Crystal, Functional, Free energy of solute segregation to grain boundaries [eV]
I in Co at 700 K, ML-DFT (r2SCAN), -1.3